# A fitted model's guesses (not first-principles results)

With ML-r²SCAN+rVV10 with HSE06 band edges, we obtain for Fm-3m Al(111) on R-3m CaGa2As2(10-14) (remark: this method failed a lab check) an electron barrier height of 0.81 eV.

Calculations on a film of Fe2P-type Pd2Si(10-10) on cubic SrO(100), lattice match 2 with ML-r²SCAN+rVV10 with HSE06 band edges (remark: this method failed a lab check) yield an electron barrier height of 1.99 eV.

With ML-r²SCAN+rVV10 with HSE06 band edges, we obtain for a film of cubic PrB6(111) on tetragonal MgF2(101), lattice match 2 (remark: this method failed a lab check; 4f levels left out) an electron barrier height of 2.81 eV.

Calculations on a film of fcc Cu(111) on trigonal BaMg2P2(10-11) with ML-r²SCAN+rVV10 with HSE06 band edges (remark: this method failed a lab check) yield an electron barrier height of 0.29 eV.

Calculations on Fm-3m Ag(111) on P3121 GeO2(10-11) with ML-r²SCAN+rVV10 with HSE06 band edges (remark: this method failed a lab check) yield an electron barrier height of 1.76 eV.

Calculations on a film of cubic SrMg(110) on cubic SrSe(100) with ML-r²SCAN+rVV10 with HSE06 band edges (remark: this method failed a lab check) yield an electron barrier height of 0.29 eV.

With ML-r²SCAN+rVV10 with HSE06 band edges, we obtain for a film of cubic Cu3Au(100) on rhombohedral NaTlO2(10-14) (remark: this method failed a lab check) an electron barrier height of -0.44 eV.

With ML-r²SCAN+rVV10 with HSE06 band edges, we obtain for a film of NaCl-type PaAs(100) on chalcopyrite CaGeN2(101) (remark: this method failed a lab check) an electron barrier height of 1.55 eV.

Calculations on a film of cubic V3Sn(100) on anti-K2NiF4-type Ca4Bi2O(001) with ML-r²SCAN+rVV10 with HSE06 band edges (remark: this method failed a lab check) yield an electron barrier height of 0.61 eV.

Calculations on a film of orthorhombic AuSn4(001) on cubic SrS(100) with ML-r²SCAN+rVV10 with HSE06 band edges (remark: this method failed a lab check) yield an electron barrier height of 1.34 eV.

Calculations on I41md NbP(101) on Cmc21 Ca3Ti2O7(100) with ML-r²SCAN+rVV10 with HSE06 band edges (remark: this method failed a lab check) yield an electron barrier height of 0.43 eV.

With ML-r²SCAN+rVV10 with HSE06 band edges, we obtain for a film of tetragonal TaTe4(100) on rhombohedral Bi2Te3(0001) (remark: this method failed a lab check) an electron barrier height of -0.38 eV.